Surrogate-model predictions

At the estimated r2SCAN+rVV10 level, Fm-3m ScS(100) on C2/c Cu6Sn5(001) shows a work of separation of 1.11 J m⁻².
At the estimated r2SCAN+rVV10 level, Ir(111)/Si3N4(10−10) (β-silicon nitride type) (remark: this method failed its lab check) shows a work of separation of 2.42 J m⁻².
At the estimated r2SCAN+rVV10 level, SrGa4(112)/SrTl(100) shows a work of separation of 1.3 J m⁻².
At the estimated r2SCAN+rVV10 level, Fe(100)/Pd(111) shows a work of separation of 4.24 J m⁻².
At the estimated r2SCAN+rVV10 level, Hf3Si2(110)/PdTe2(0001) shows a work of separation of 2.81 J m⁻².
At the estimated r2SCAN+rVV10 level, YZn(110)/Pt2Ge3(201) shows a work of separation of 2.77 J m⁻².
According to estimated r2SCAN+rVV10, NbAs(001)/TiB(001) has a work of separation of 4.26 J m⁻².
According to estimated r2SCAN+rVV10, Fm-3m Cs2TeBr6(100) on I4/mmm SrO2(001) has a work of separation of 0.17 J m⁻².
At the estimated r2SCAN+rVV10 level, SnWO4(010)/TaVO5(100) shows a work of separation of 0.28 J m⁻².
According to estimated r2SCAN+rVV10, LaRhO3(100)/ZnAl2O4(110) has a work of separation of 3.26 J m⁻².
At the estimated r2SCAN+rVV10 level, Pmmn Cu3Sn(100) on Pnma YScO3(110) (remark: this method failed a lab check: work of separation) shows a work of separation of 0.95 J m⁻².
According to estimated r2SCAN+rVV10, fcc Co(100)/Hf2S(0001) has a work of separation of 4.55 J m⁻².
According to estimated r2SCAN+rVV10, Ti4O5(100)/TaAs2(10-1) has a work of separation of 2.09 J m⁻².
At the estimated r2SCAN+rVV10 level, Nb(110) on Ti-ended PbTiO3(100) (tetragonal perovskite structure) (remark: this method failed a lab check: a work of adhesion's change between two substrates) shows a work of separation of 2.52 J m⁻².
According to estimated r2SCAN+rVV10, Lu(0001)/YCo5(0001) has a work of separation of 4.28 J m⁻².
According to estimated r2SCAN+rVV10, Nb3B2(110)/Mo3B2(100) has a work of separation of 5.51 J m⁻².